Te3P4RhN5 (I-42d)
functional: ML-HSE06
electronic contribution to the dielectric constant: 7.9

MoB on O-terminated diamond(111)
functional: ML-r2SCAN
interface energy per unit area: -3.2 J/m2

CsRbNaNbS4 (Pmm2), Rb on Cs's site
functional: ML-r2SCAN+rVV10 with HSE06 band edges
remark: further charges may be stable
E(1+/0) - E_VBM: 0.3 eV

a-ZrO2 with a HfFe overlayer
functional: ML-r2SCAN
remark: a learned potential made the glass; this method failed a lab check
effective work function of the metal on the dielectric: 3.8 eV

olivine-type NaHoGeO4
functional: ML-r2SCAN
modulus of rigidity: 49 GPa

Ag8SI3Cl3 (Fm-3m, cubic)
functional: ML-r2SCAN+rVV10
estimated VBM–CBM gap: 0.9 eV

Fe3Pt on 4H-SiC(000-1)
functional: ML-r2SCAN
interface energy per unit area: 2.2 J/m2

SbSi31O64 (C2, monoclinic)
functional: ML-r2SCAN+U
electron effective mass: 7 m_0